The ML-estimated energy gap of Cs0.05Rb0.95Cl (space group Pm-3m) has a value of 8.5 eV.

Room-temperature ML-estimated band gap of MgFe1.8Dy0.2O4: 2.00 electron volts